Estimated by a model fitted to DFT

film of orthorhombic Mg₂SiO₄(010) on tetragonal SrMoO₄(101) | surrogate r²SCAN+rVV10 | interfacial work of separation: 1.11 J/m^2
film of cubic Ir(110) on orthorhombic Ir₃Si₄(100) | surrogate r²SCAN+rVV10 | interfacial work of separation: 5.26 J/m^2
Pbcn FeAl3Si2(100) on Cmcm CaAg(010) | surrogate r²SCAN+rVV10 | interfacial work of separation: 1.69 J/m^2
film of cubic Cu₃TaTe₄(110) on tetragonal Pb₂ZrTiO₆(100) [perovskite (110)] | surrogate r²SCAN+rVV10 | interfacial work of separation: 0.84 J/m^2